A fitted model's guesses for known or invented materials (not first-principles results):

Formula	Symmetry	Method	Remark	Result
α-In2Se3 monolayer (tetrahedral In down)/Mg(0001) interface	-	ML-r2SCAN+rVV10 with HSE06 band edges	this method failed a lab check	electron barrier 0.07 eV
orthorhombic Ag2SiO3(001) on a cubic GaAs(110) substrate, fit 2	-	ML-r2SCAN+rVV10 with HSE06 band edges	-	valence offset (film less substrate) -1.27 eV
MgHf2ZrN	P4/mmm	ML-r²SCAN	-	plasma frequency 3.92 eV
BaPd2NbAl	P4/nmm	ML-r²SCAN	-	plasma frequency 3.30 eV